formula; space group; case; theory; remark; result
film of Ru(10-10) [P63/mmc] on Cu2CdSiS4(110) [Pmn21]; -; -; ML-r2SCAN+rVV10 with HSE06 band edges; this method failed a lab check; n-type Schottky barrier height 1.13 eV
bilayer GeBi2; -; -; ML-r2SCAN+rVV10; this method failed a lab check; separation energy per unit area 0.374 J m-2
ZnS0.375Se0.25Te0.375/Al0.875Ga0.125As heterojunction, strained to In0.0625Al0.9375As (001); -; -; ML-HSE06 with spin–orbit coupling; this method failed a lab check; conduction band discontinuity ΔE_c (positive if higher in Al0.875Ga0.125As) 0.05 eV
1L SnS on a TaSe2 electrode; -; -; ML-r2SCAN+rVV10; -; unrelaxed work of separation W_sep 0.38 J m-2
BaInF6 (barium indium fluoride); No. 13; -; ML-r²SCAN; without LO-TO splitting; highest-frequency Γ mode without LO–TO splitting 521 1/cm
C10H11ClN3O4Br; No. 2; -; ML-r2SCAN+rVV10; -; hole effective mass 8.0 m0
TiMo9W2C12 (titanium molybdenum tungsten carbide); No. 113; -; ML-r²SCAN; -; G 233 GPa
LiScSe2 (lithium scandium selenide); No. 166; -; ML-r2SCAN+rVV10; -; hole effective mass 0.60 m0
W3AgAl2C (tungsten silver aluminum carbide); No. 227; -; ML-r²SCAN; -; predicted bandgap energy 0.00 eV
HfSiGe; No. 62; (Ge_Si + Si_Ge) defect complex, charge: 0; ML-r²SCAN; -; energy required to interchange two atoms on nearby lattice sites 0.06 eV
amorphous Al13.8Nb11.3Y10.3O64.5; -; -; ML-r2SCAN+rVV10; a learned potential made the glass; volumetric mass density 4.48 g/cc
(001)-oriented intermetallic La2NiBi surface; No. 62; -; ML-r2SCAN+rVV10; -; γ_surf 0.95 J m-2